Estimates for ideal, clean interfaces

We ran ML-estimated r²SCAN+rVV10 on hexagonal ZnO (11-20) covered by body-centered tetragonal In (110) (remark: this method failed a lab check: work of separation) and found that its work of interfacial separation is 1.09 J/m^2.